compound, space group, method, reflectance (450 nm) [%]
intermetallic Mn2Pt9Al, P4/mmm, ML-r2SCAN, 61.5
intermetallic Mg3Rh2IrIn3, P-62m, ML-r2SCAN, 45.9
intermetallic Y2AgIn3, Pmm2, ML-r2SCAN, 49.2
PtCu2Au5, C2/m, ML-r2SCAN, 53.2
intermetallic LaNiAl6, P4/mmm, ML-r2SCAN, 57.4
intermetallic Sr3Ag2Au9, Immm, ML-r2SCAN, 47.6
yttrium iridium scandium germanide (Y2IrSc3Ge4), P-4m2, ML-r2SCAN, 45.0
TaNi4Ir, F-43m, ML-r2SCAN, 58.0
PrZr4SnSbIr2Rh3, C2/m, ML-r2SCAN, 48.9
La2Ti4Bi3Sn, P-4m2, ML-r2SCAN, 44.2
intermetallic Sc4NiGa, P2_1/m, ML-r2SCAN, 47.5
ytterbium magnesium silicide (YbMgSi), Pnma, ML-r2SCAN, 53.0
intermetallic HfTiPd2, I4/mmm, ML-r2SCAN, 39.4
yttrium hafnium sulfide (YHfS3), C2/m, ML-r2SCAN+rVV10, 22.3
Ta2Al4Si2Os3Au3, P-4m2, ML-r2SCAN, 47.5
HfIrCuSi2, I-4m2, ML-r2SCAN, 46.8
IrSn9Fe2Mg2Eu, P-62m, ML-r2SCAN, 60.8
nickel gallium silicide (NiGaSi4), I4_1/amd, ML-r2SCAN, 53.7
intermetallic Ag4IrPd3, P4/mmm, ML-r2SCAN, 56.9
Sn8BiB3Au4, Pnna, ML-r2SCAN+rVV10, 64.6
intermetallic V2Ga, P3_112, ML-r2SCAN, 54.4
Ca3AuIn, Imm2, ML-r2SCAN, 54.6
SrTi2Au5, Immm, ML-r2SCAN, 46.4
intermetallic Y2Ag, Cmcm, ML-r2SCAN, 48.0